# A fitted model's guesses for possibly hypothetical materials

When Ba₃RuRh₂Ga₃ (P-1) is calculated with ML-DFT-r2SCAN, the volume-normalised absorption cross-section of a small spherical particle in water over 400–700 nm is 19.1 μm²/μm³.

When Mg5Ta9V6Cu15 (P-42m) is calculated with ML-DFT-r2SCAN, the volume-normalised absorption cross-section of a small spherical particle in water over 400–700 nm is 14.0 μm²/μm³.

We ran ML-DFT-r2SCAN on AlCrMnC₂ (I-4m2) and found that its volume-normalised absorption cross-section of a small spherical particle in water over 400–700 nm is 12.9 μm²/μm³.

We ran ML-DFT-r2SCAN on ZnRh₂Pt (Ama2) and found that its volume-normalised absorption cross-section of a small spherical particle in water over 400–700 nm is 11.0 μm²/μm³.

We ran ML-DFT-r2SCAN on DyNi₂Pt (I-4m2) and found that its volume-normalised absorption cross-section of a small spherical particle in water over 400–700 nm is 14.3 μm²/μm³.

When Zn2CoAuN (P4/mmm) is calculated with ML-DFT-r2SCAN, the volume-normalised absorption cross-section of a small spherical particle in water over 400–700 nm is 15.7 μm²/μm³.

When Hf₅Hg₃ (Cmmm) is calculated with ML-DFT-r2SCAN, the volume-normalised absorption cross-section of a small spherical particle in water over 400–700 nm is 14.9 μm²/μm³.

When Sm₂ReC₂ (Pnma) is calculated with ML-DFT-r2SCAN, the volume-normalised absorption cross-section of a small spherical particle in water over 400–700 nm is 14.8 μm²/μm³.

When Ga₆SnBi (P4/mmm) is calculated with ML-DFT-r2SCAN, the volume-normalised absorption cross-section of a small spherical particle in water over 400–700 nm is 3.93 μm²/μm³.

We ran ML-DFT-r2SCAN on In11Sn (P6/mmm) and found that its volume-normalised absorption cross-section of a small spherical particle in water over 400–700 nm is 3.38 μm²/μm³.

We ran ML-DFT-r2SCAN on Ni₂PdBi₄ (C2/m) and found that its volume-normalised absorption cross-section of a small spherical particle in water over 400–700 nm is 14.0 μm²/μm³.

When Sc₅Co₄In (R3m) is calculated with ML-DFT-r2SCAN, the volume-normalised absorption cross-section of a small spherical particle in water over 400–700 nm is 12.8 μm²/μm³.

We ran ML-DFT-r2SCAN on Ba₂CuMg₅ (Cmmm) and found that its volume-normalised absorption cross-section of a small spherical particle in water over 400–700 nm is 23.6 μm²/μm³.

When TlMgRu₄ (F-43m) is calculated with ML-DFT-r2SCAN, the volume-normalised absorption cross-section of a small spherical particle in water over 400–700 nm is 10.4 μm²/μm³.

When Mg₄Pd₂In (P6₃/mmc) is calculated with ML-DFT-r2SCAN, the volume-normalised absorption cross-section of a small spherical particle in water over 400–700 nm is 17.8 μm²/μm³.

When CuGa (I4₁/amd) is calculated with ML-DFT-r2SCAN, the volume-normalised absorption cross-section of a small spherical particle in water over 400–700 nm is 9.5 μm²/μm³.

When Ga3LaSi2 (P-3m1) is calculated with ML-DFT-r2SCAN, the volume-normalised absorption cross-section of a small spherical particle in water over 400–700 nm is 11.9 μm²/μm³.

When Y₆Zn₃Sb₂Pt₂₇Au₁₀ (P4/nmm) is calculated with ML-DFT-r2SCAN, the volume-normalised absorption cross-section of a small spherical particle in water over 400–700 nm is 14.9 μm²/μm³.

When CsKAu₂Pd₂ (P-3m1) is calculated with ML-r²SCAN+rVV10, the volume-normalised absorption cross-section of a small spherical particle in water over 400–700 nm is 18.6 μm²/μm³.

We ran ML-DFT-r2SCAN on YSb₂Ag₉ (P4/mmm) and found that its volume-normalised absorption cross-section of a small spherical particle in water over 400–700 nm is 18.5 μm²/μm³.

We ran ML-DFT-r2SCAN on Hf₅In₂C₅S (P222) and found that its volume-normalised absorption cross-section of a small spherical particle in water over 400–700 nm is 14.2 μm²/μm³.

We ran ML-DFT-r2SCAN on Cu₂Pt₅Au (Pbam) and found that its volume-normalised absorption cross-section of a small spherical particle in water over 400–700 nm is 15.3 μm²/μm³.

When LaMg₈Al₄ (I4/mmm) is calculated with ML-DFT-r2SCAN, the volume-normalised absorption cross-section of a small spherical particle in water over 400–700 nm is 10.2 μm²/μm³.

When SrNi₂ (I4₁/amd) is calculated with ML-DFT-r2SCAN, the volume-normalised absorption cross-section of a small spherical particle in water over 400–700 nm is 20.0 μm²/μm³.

We ran ML-DFT-r2SCAN on SrMg₅Au₆ (I-42m) and found that its volume-normalised absorption cross-section of a small spherical particle in water over 400–700 nm is 16.4 μm²/μm³.

When BaY₄Au₅ (P4/mmm) is calculated with ML-DFT-r2SCAN, the volume-normalised absorption cross-section of a small spherical particle in water over 400–700 nm is 30.8 μm²/μm³.

When YPbTe (P4/nmm) is calculated with ML-r²SCAN+rVV10, the volume-normalised absorption cross-section of a small spherical particle in water over 400–700 nm is 18.0 μm²/μm³.

We ran ML-DFT-r2SCAN on Ba2Zn2Ga3 (C2/m) and found that its volume-normalised absorption cross-section of a small spherical particle in water over 400–700 nm is 16.5 μm²/μm³.

We ran ML-DFT-r2SCAN on Au2Zn2B (P-3m1) and found that its volume-normalised absorption cross-section of a small spherical particle in water over 400–700 nm is 13.5 μm²/μm³.

When ZrAlB (P-62m) is calculated with ML-DFT-r2SCAN, the volume-normalised absorption cross-section of a small spherical particle in water over 400–700 nm is 11.2 μm²/μm³.

We ran ML-DFT-r2SCAN on BaRh₃Ge₂ (P6/mmm) and found that its volume-normalised absorption cross-section of a small spherical particle in water over 400–700 nm is 21.0 μm²/μm³.

We ran ML-DFT-r2SCAN on LaPdGa₆ (P4/mmm) and found that its volume-normalised absorption cross-section of a small spherical particle in water over 400–700 nm is 12.3 μm²/μm³.